Wherever a method is named below, the value is a machine-learned estimate of what it would give, not a calculation or measurement. Some random noise has been added.

The surrogate r2SCAN number for the relaxed work of separation (cost per unit area of detaching the film, with the impurity on the more favourable face) of a layer of Ru(0001) on a substrate of tungsten carbide-type TaN(10-10) with 1/3 ML of Cl sandwiched between them (remark: not checked against measurements) is 0.01 J/m².
With the surrogate HSE06 functional, the trapping energy (energy released when the neutral cluster binds one more neutral interstitial) for the Pt_i defect trapped by the dopant-decorated vacancy BiV in silicon works out to 4.10 eV.
The surrogate r2SCAN result for the solute segregation energy (energy with the dopant at its preferred interface site less that with it in the semiconductor) of an extra Ti atom between lattice sites at the junction of amorphous Nb2O5 and Si(001) (remark: an idealized interface; a learned potential made the glass) is -1.34 eV.
For the interfacial segregation energy for the Sb-on-Si substitution where LaSn3 meets SiGe(110) (remark: an idealized interface), the surrogate r2SCAN value is -1.12 eV.
For a single Li interstitial at the buried interface of amorphous Sc0.6La0.4O1.5-covered Si(001) (remark: an idealized interface; a learned potential made the glass), we find the surrogate r2SCAN segregation energy per atom (most stable interface position minus a position inside the semiconductor) to be -2.2 eV.
At the surrogate r2SCAN level, the work of separation (relaxed, with the impurity staying on whichever surface gives the lower energy) for Pt(111) on La2O3(0001) (A-type sesquioxide structure) with 5.3e14 atoms/cm² of N trapped beneath the film (remark: not checked against measurements) is 0.8 J/m2.
